# Approximate values from a learned model

ML-r2SCAN with HSE06 band edges predicts that a hydrogen interstitial (H(i)) in CaGeSiO5 in C2/c (in the growth that favours it most) (remark: further charges may be stable) has an energy of defect formation with the Fermi level at the gap centre of 0.82 eV.